A fitted model's guesses for known or invented materials (not simulated directly)

When ZrIrPdCu (Pmmm) is calculated with ML-r2SCAN, the single-crystal elastic constant C11 is 287 GPa.

When GeSSc₂ (R-3m, #166) is calculated with ML-r2SCAN, the single-crystal elastic constant C11 is 150 GPa.

When Fe₅Mn₅Ni₈Sn (P-3m1, #164) is calculated with ML-r2SCAN, the single-crystal elastic constant C11 is 285 GPa.

When AlCr₂Te₄ (Fd-3m, #227) is calculated with ML-r2SCAN, the single-crystal elastic constant C11 is 74 GPa.

When Ca₂Ir₂S₃Se₃ (Pnma, #62) is calculated with ML-r2SCAN, the single-crystal elastic constant C11 is 117 GPa.

When SnZn₂Zr₂ (C2/m, #12) is calculated with ML-r2SCAN, the single-crystal elastic constant C11 is 191 GPa.

When As₂GaTi₆ (P-62m, #189) is calculated with ML-r2SCAN, the single-crystal elastic constant C11 is 251 GPa.

When LaPV (P4/nmm, #129) is calculated with ML-r2SCAN, the single-crystal elastic constant C11 is 141 GPa.

When CoSe₄Y₂ (I-4, #82) is calculated with ML-r2SCAN and PBEsol+U, the single-crystal elastic constant C11 is 97 GPa.

We ran ML-r2SCAN+rVV10 on GaH₄NpO₇P₂ (P-1, #2) and found that its single-crystal elastic constant C11 is 103 GPa.

We ran ML-r2SCAN on Ag5Tb4Si4O16F (I-4) and found that its single-crystal elastic constant C11 is 200 GPa.

When AlN₂SSc₄ (P-6m2, #187) is calculated with ML-r2SCAN, the single-crystal elastic constant C11 is 252 GPa.